According to ML-RPBE, the (101) face of Ga4 Ir3 Ni1 [I4/mmm, tetragonal] has an adsorption energy of H by RPBE of -0.35 eV.
According to ML-r2SCAN, Br1 O3 Rb1 [R3m, rhombohedral] has an electronic permittivity by r2SCAN of 2.73.
According to ML-r²SCAN+rVV10, K2 Li2 Se4 U1 [C2/m, monoclinic] has a predicted band gap of 0.76 eV.
At the ML-HSE06+SOC level, In0.25Al0.75P/GaAs0.8125Sb0.1875 on GaAs0.9375Sb0.0625(001) (remark: this method failed a lab check) shows an electron barrier from the first layer into the second of 0.06 eV.
According to ML-r2SCAN, the (101) face of P1 Zr3 [Pnma, orthorhombic] has a surface energy of 1.87 J/m2.
At the ML-r2SCAN level, Zr9C2N4 [P-3c1] shows a shear modulus of 105 GPa.
At the ML-r2SCAN level, Cr1 Cu2 S4 [I4̄2m, tetragonal] shows an electronic permittivity by r2SCAN of 8.9.
At the ML-r2SCAN level, La2PtZn5 [Cmcm] shows a predicted band gap of 0.00 eV.
According to ML-HSE06, a nickel atom occupying an antimony lattice site (Ni_Sb) in B2 Ba1 O7 Sb2 [R32, rhombohedral] (remark: further charges may be stable) has a transition level above valence band (0/-1) of 1.26 eV.
At the ML-r2SCAN level, the (101̄) face of O3 Sr1 Zr1 [C2, monoclinic] (from the bulk band edges) shows an ionization energy of 5.72 eV.
According to ML-r²SCAN+D4, the (010) face of Ba1 Ni5 Sb2 [Immm, orthorhombic] has a surface energy of 0.90 J/m2.
According to ML-PBEsol, Ag7 O24 V8 [Pm, monoclinic] has a phonon-limited resistivity at 300 K of 171 μΩ cm.
At the ML-r2SCAN level, the (0001) face of Cd5 S1 Se4 [P3m1, trigonal] (from the bulk band edges) shows an ionization energy of 5.97 eV.
At the ML-r2SCAN level, NaSr3B3O8 [Cc] shows a mean lattice thermal conductivity with one isotope of each element at 300 K by the Boltzmann equation in r2SCAN of 1.21 W/(m K).
At the ML-r2SCAN level, the (100) face of Co1 Ga2 Ti1 [P4/mmm, tetragonal] shows a surface energy of 1.87 J/m2.
At the ML-HSE06+SOC level, the InP/GaAs₀.₅Sb₀.₅ heterojunction grown on InAs(001) (remark: this method failed a lab check) shows a hole barrier from the first layer into the second of -0.70 eV.
At the ML-r²SCAN with HSE06 band edges level, interstitial S in Bi6MgO8(SO4)2 [C2] (remark: further charges may be stable) shows a transition level above valence band (+1/0) of 2.71 eV.
According to ML-r²SCAN+rVV10, Ag1 Cs1 P1 S3 [C2/m, monoclinic] has a mean lattice thermal conductivity with one isotope of each element at 300 K by the Boltzmann equation in r2SCAN of 0.60 W/(m K).
According to an ML model of a dielectric-dependent hybrid+SOC, PbSnO3/PbZr0.75Sn0.25O3 on Ba0.5Pb0.5SnO3(001) (remark: this method failed a lab check) has an electron barrier from the first layer into the second of 0.70 eV.
According to ML-r²SCAN+rVV10, Si₃₉Te₂₃Ge₂₁Ga₁₇ glass (remark: a learned potential made the glass) has a density of 4.54 g/cm³.
At the ML model of the study of adsorption in HSE06 (starting from r²SCAN's structures) level, the (013) face of Ca1 Mn1 O4 Se1 [Pnma, orthorhombic] shows an adsorption energy of S by HSE06 of 0.36 eV.
According to ML-r²SCAN with HSE06 band edges, an oxygen-site vacancy (V_O) in Au1 Ca1 O2 [Cmce, orthorhombic] (remark: further charges may be stable) has a transition level above valence band (+1/0) of 0.58 eV.
According to ML-r²SCAN+rVV10 with HSE06 band edges, a Ti (0001)/LiYF₄ (112) stack has an electron barrier of 3.20 eV.
At the ML-r2SCAN level, the a-ZrO₂–crystalline WN interface, with 4.5 O/nm² at the interface (remark: a learned potential made the glass; this method failed a lab check) shows an effective work function of 4.56 eV.